1. amorphous Sb55Mg45 oxynitride with 28% N: ML-DFT (r2SCAN) (remark: a learned potential made the glass) ΔE_form -1.70 eV per atom
2. amorphous germanium-antimony-tellurium (14 at.% Ge, 25 at.% Sb and 61 at.% Te): ML-r²SCAN+D3 (remark: a learned potential made the glass) ΔE_form 0.02 eV per atom
3. amorphous Si25.8La13.9O36.2N24.1: ML-DFT (r2SCAN) (remark: a learned potential made the glass) ΔE_form -2.44 eV per atom
4. amorphous Si15.8Sr9.8Al6.8Ti5.3O62.3: ML-DFT (r2SCAN) (remark: a learned potential made the glass) ΔE_form -3.14 eV per atom
5. amorphous silicon-arsenic-tellurium-selenium (25 at.% Si, 8 at.% As, 38 at.% Te and 29 at.% Se): ML-r²SCAN+D3 (remark: a learned potential made the glass) ΔE_form -0.12 eV per atom
6. amorphous Ge11Ga10S79: ML-r²SCAN+D3 (remark: a learned potential made the glass) ΔE_form -0.18 eV per atom
7. amorphous As63Sr37 oxynitride with 11% N: ML-DFT (r2SCAN) (remark: a learned potential made the glass) ΔE_form -2.21 eV per atom
8. amorphous Sb63Mg37 oxynitride with 40% N: ML-DFT (r2SCAN) (remark: a learned potential made the glass) ΔE_form -1.43 eV per atom
9. amorphous Si18.5Y9.4Sc8.3O63.7: ML-DFT (r2SCAN) (remark: a learned potential made the glass) ΔE_form -3.32 eV per atom
10. amorphous silicon-arsenic-sulfur (4 at.% Si, 41 at.% As and 55 at.% S): ML-r²SCAN+D3 (remark: a learned potential made the glass) ΔE_form -0.12 eV per atom
11. amorphous germanium-silicon-arsenic-sulfur (24 at.% Ge, 16 at.% Si, 8 at.% As and 52 at.% S): ML-r²SCAN+D3 (remark: a learned potential made the glass) ΔE_form -0.34 eV per atom
12. amorphous Si63Ta37 oxynitride with 39% N: ML-DFT (r2SCAN) (remark: a learned potential made the glass) ΔE_form -2.09 eV per atom
13. amorphous silicon-antimony-tellurium-selenium-sulfur (5 at.% Si, 28 at.% Sb, 38 at.% Te, 15 at.% Se and 14 at.% S): ML-r²SCAN+D3 (remark: a learned potential made the glass) ΔE_form -0.12 eV per atom
14. amorphous Al36Si29Mg27Ti8 oxide: ML-DFT (r2SCAN) (remark: a learned potential made the glass) ΔE_form -3.02 eV per atom
15. amorphous Si25.5Al8.1Sc5O43N18.4: ML-DFT (r2SCAN) (remark: a learned potential made the glass) ΔE_form -2.42 eV per atom
16. amorphous Si18.2Al13.8Y4.4O63.6: ML-DFT (r2SCAN) (remark: a learned potential made the glass) ΔE_form -3.09 eV per atom
17. amorphous germanium-tellurium-selenium (18 at.% Ge, 13 at.% Te and 69 at.% Se): ML-r²SCAN+D3 (remark: a learned potential made the glass) ΔE_form -0.06 eV per atom
18. amorphous gallium-antimony-tellurium (52 at.% Ga, 23 at.% Sb and 25 at.% Te): ML-r²SCAN+D3 (remark: a learned potential made the glass) ΔE_form -0.18 eV per atom
19. amorphous Ga66Al24Ti10 oxide: ML-DFT (r2SCAN) (remark: a learned potential made the glass) ΔE_form -2.56 eV per atom
20. a-Si0.8Ta0.11Mg0.09O1.965: ML-DFT (r2SCAN) (remark: a learned potential made the glass) ΔE_form -2.91 eV per atom
21. amorphous As81La19 oxide: ML-DFT (r2SCAN) (remark: a learned potential made the glass) ΔE_form -2.14 eV per atom
22. amorphous gallium-germanium-antimony-sulfur (17 at.% Ga, 34 at.% Ge, 8 at.% Sb and 41 at.% S): ML-r²SCAN+D3 (remark: a learned potential made the glass) ΔE_form -0.26 eV per atom
23. amorphous Ge64Al30Y6 oxide: ML-DFT (r2SCAN) (remark: a learned potential made the glass) ΔE_form -2.47 eV per atom
24. amorphous Si22.7Y11.7Sc4.7O42.6N18.3: ML-DFT (r2SCAN) (remark: a learned potential made the glass) ΔE_form -2.67 eV per atom
25. amorphous Y18.3Si16.8La1.5O63.4: ML-DFT (r2SCAN) (remark: a learned potential made the glass) ΔE_form -3.42 eV per atom
26. amorphous La18.1Mg15.3Ta6.9O59.7: ML-DFT (r2SCAN) (remark: a learned potential made the glass) ΔE_form -3.21 eV per atom
27. amorphous germanium-silicon-tellurium-sulfur (9 at.% Ge, 19 at.% Si, 40 at.% Te and 32 at.% S): ML-r²SCAN+D3 (remark: a learned potential made the glass) ΔE_form -0.26 eV per atom
28. amorphous Al15.3Si14.1Sr9.8O60.9: ML-DFT (r2SCAN) (remark: a learned potential made the glass) ΔE_form -3.14 eV per atom
29. amorphous Ga20.2Al16.7Mg7O43.1N12.9: ML-DFT (r2SCAN) (remark: a learned potential made the glass) ΔE_form -2.23 eV per atom
30. amorphous As88Y12 oxide: ML-DFT (r2SCAN) (remark: a learned potential made the glass) ΔE_form -2.00 eV per atom
31. amorphous Se85Ta15 oxynitride with 10% N: ML-DFT (r2SCAN) (remark: a learned potential made the glass) ΔE_form -1.61 eV per atom
32. amorphous Al74Si26 oxynitride with 35% N: ML-DFT (r2SCAN) (remark: a learned potential made the glass) ΔE_form -2.35 eV per atom